Ca₂HgMgS₄ [P1̄] by ML-HSE06+D3 -> estimated bandgap 2.75 eV
RbLiNpCl6 [P-31c] by ML-HSE06 hybrid DFT -> estimated bandgap 3.65 eV
Ag₂GaO₄Sb [Fmm2] by ML-HSE06 hybrid DFT -> estimated bandgap 1.99 eV
Cu₃HgTe₂ [C2/m] by ML-HSE06 hybrid DFT -> estimated bandgap 0.00 eV
AgAuGeSe3 [P21/c] by ML-HSE06 hybrid DFT -> estimated bandgap 1.76 eV
FeO₆Tl₂W [P3̄1c] by ML-HSE06 hybrid DFT -> estimated bandgap 2.00 eV
NaSrGeSe3 [P4212] by ML-HSE06 hybrid DFT -> estimated bandgap 2.63 eV
RuNb3(AsO4)6 [R3] by ML-HSE06 hybrid DFT -> estimated bandgap 2.40 eV